Rough figures, taken from calculations and perturbed at random

With approximate hybrid DFT (HSE06), we obtain for a pair made of a substitutional boron impurity and manganese in an interstitial position in diamond cubic silicon (space group Fd-3m) a complex binding energy (energy released on pairing) for neutral defects of 1.66 eV. Calculations on a pair made of substitutional tin on the hafnium site and substitutional tin on the hafnium site in monoclinic hafnium dioxide (space group P2<sub>1</sub>/c) with approximate hybrid DFT (HSE06) yield a complex binding energy (energy released on pairing) for (Sn<sub>Hf</sub>-Sn<sub>Hf</sub>) (q = 0) formed from Sn<sub>Hf</sub> (q = 0) + Sn<sub>Hf</sub> (q = 0) of 0.17 eV. With approximate hybrid DFT (HSE06), we obtain for a pair made of substitutional calcium on the gallium site and substitutional cadmium on the gallium site in hexagonal gallium(III) nitride a complex binding energy (energy released on pairing) for neutral defects of 0.23 eV. Calculations on a pair made of substitutional aluminum on the silicon site and substitutional sulfur on the oxygen site in low quartz (silicon dioxide) with approximate hybrid DFT (HSE06) yield a complex binding energy (energy released on pairing) for (Al<sub>Si</sub>-S<sub>O</sub>) (q = +1) formed from Al<sub>Si</sub> (q = 0) + S<sub>O</sub> (q = +1) of 2.4 eV.